Estimates, from a fitted model

Columns: ML-estimated volume per atom [Å³/atom]; ML-estimated formation enthalpy [eV/atom]; ML-estimated total thermal conductivity [W/(m K)]; ML-estimated shear modulus [GPa]
Cs2ZrOF4: 21 -3.48 0.84 13.1
AgSbBr₂N₂O₂F₆: 17.7 -1.07 0.61 5.5
Tl₂.₅K₂.₅Pr₄Si₄O₁₆F: 15.2 -3.01 1.28 38.7
BF₁₂P₂Sb: 15.5 -2.57 1.09 6.0
Ni₅W₄Cl₂O₁₂: 12.6 -1.62 5.6 53
KTiMo₂IO₁₁: 15.0 -1.99 1.27 26.4
Cs₂ZnRu(CSb)₆: 26 0.25 2.01 17.6
Tl₂TcBr₆: 30 -0.80 0.54 8.6